Surrogate-model predictions (not calculations):

Formula & Method & Remark & EWF [eV] \\
\hline
YPt electrode on amorphous SiO$_{2}$ & ML-r2SCAN meta-GGA & a learned potential made the glass; this method failed a lab check & 3.29 \\
crystalline HfVN2 on amorphous ZrO2 with 4.5 O/nm² between them & ML-r2SCAN meta-GGA & a learned potential made the glass; this method failed a lab check & 4.34 \\
largely disordered BiZr electrode on amorphous Al$_{2}$O$_{3}$, with 7 interfacial O atoms per nm² & ML-r2SCAN meta-GGA & a learned potential made the glass; this method failed a lab check & 4.22 \\
Tc3Nb on amorphous HfO2 & ML-r2SCAN meta-GGA & a learned potential made the glass; this method failed a lab check & 3.97 \\